Estimated by a model fitted to DFT

Calculations on a film of ZrS(001) on perovskite CaSnO3(010) with ML-predicted r2SCAN+rVV10 (remark: this method failed a lab check: work of separation) yield a work of separation of 1.09 J/m².

With ML-predicted r2SCAN+rVV10, we obtain for a film of LiPb(11-20) on Ir3Si(101) a work of separation of 2.53 J/m².